CdMg2O8V2(111) surface (P21/c, No. 14) | an ML model of the study of adsorption in HSE06 (starting from r²SCAN's structures) | E_ads of CO (HSE06): -0.44 eV
YIr/Ga2AsP(001) | ML-r²SCAN | interface energy per unit area: -0.30 J m⁻²
AlMgO4Sc (P21/m, No. 11) | ML-r²SCAN | electronic dielectric constant: 3.44
tetragonal Ba3SiO5(112)/tetragonal MnF2(100) heterostructure | ML-r²SCAN+rVV10 with HSE06 band edges | valence-band offset (Ba3SiO5 minus MnF2): 1.82 eV
Li2FeSnSe4 (I-4) | ML-r²SCAN | compression modulus: 35.7 GPa
Co4Fe5(001) surface (I4/mmm, No. 139) | ML-r²SCAN | r2SCAN E_ad(HCOO): -2.39 eV
TiNi2Ga/InAlAs2(110) | ML-r²SCAN | interface energy per unit area: 0.75 J m⁻²
Li4Sc3GaS8 (R-3m) | ML-r²SCAN | m_h*: 0.87 mₑ
Ga2O7Pd2 (P2/m, No. 10), antisite Ga on the Pd sublattice (GaPd) | ML-r²SCAN with HSE06 band edges (remark: further charges may be stable) | charge-state transition level (-/0) referenced to the VBM: 0.62 eV
AsRbZn (Pbca, No. 61) | ML-r²SCAN | predicted band gap: 0.91 eV
KYW4 (P6/mmm) | ML-r²SCAN | compression modulus: 75 GPa
AgCr2LiS8Zr2 (Imma, No. 74) | ML-r²SCAN | electron band mass: 0.65 mₑ
CoGe3Pt4Y2 (P-4m2, No. 115) | ML-r²SCAN | unscreened plasma frequency: 2.98 eV
non-crystalline Zr13B30N23H34 (2.002 g/cm3) | ML-r²SCAN+rVV10 (remark: a learned potential made the glass) | E_form: -0.68 eV per atom
ZrO2–AlCu interface | ML-r²SCAN (remark: a learned potential made the glass) | W_sep (unrelaxed): 1.86 J m⁻²
Ag2Ti3 (P4/mbm, No. 127), neutral Ti vacancy (VTi), Ti-rich | ML-r²SCAN | formation enthalpy: 1.88 eV